Approximate values: calculated results with some random noise added.

Result for the (Ga_Al–Y_Al) defect complex in corundum (Al2O3), approximate HSE level, metastable (2-/-) thermodynamic transition level below the conduction band edge: about 1.9 eV.
In approximate r²SCAN, the activation energy of the diffusion coefficient associated with vacancy-assisted diffusion of substitutional Ag on Ni sites in Ni (No. 225, fcc) is about 2.46 eV.
In approximate HSE, the metastable (0/+) thermodynamic transition level below the conduction band edge associated with the (Mg_Zr–H_i) defect complex in monoclinic ZrO2 (remark: the host may rearrange around Mg_Zr–H_i(+1)) is about 2.9 eV.
The approximate r²SCAN+rVV10 with HSE06 band edges barrier height for holes going from Ag3AsS3 to GeS2 for the proustite Ag3AsS3(11-20)/monoclinic GeS2(001) interface is about 1.8 eV.
Estimated E_b for (Zn_Cu–Zn_Cu)^- formed from Zn_Cu^- + Zn_Cu^0 (energy released on pairing) for the (Zn_Cu–Zn_Cu) defect complex in Cu2O (No. 224) (remark: the host may rearrange around Zn_Cu–Zn_Cu(-1)) (approximate r²SCAN): 1.2 eV.
Entry for W hopping between interstitial positions in GaP (No. 216, zinc-blende, neutral charge state) (remark: If the spin changes on the way, to 2 unpaired electrons, the barrier in r2SCAN in the smaller cell could be as low as 2.00 eV; If the spin changes on the way, to 4 unpaired electrons, the barrier in r2SCAN could be as low as 1.76 eV; If the spin changes on the way, to 4 unpaired electrons, the barrier in HSE06 could be as low as 1.84 eV): approximate HSE 3D migration barrier = 2.2 eV.
Applied to the B2 TlCl(110)/monoclinic Sr2B2O5(001) interface, approximate r²SCAN+rVV10 with HSE06 band edges gives the barrier height for electrons going from Sr2B2O5 to TlCl as -2.5 eV.
For a Σ27(115) grain boundary in Co with B for its tight atom, approximate LDA (VASP) gives the segregation energy per defect as about -2.02 eV.
The predicted migration barrier height along [0 0 1] for F hopping between interstitial positions in Si2N2O (No. 36, orthorhombic, 1- charge state), using approximate r²SCAN, is 0.93 eV.
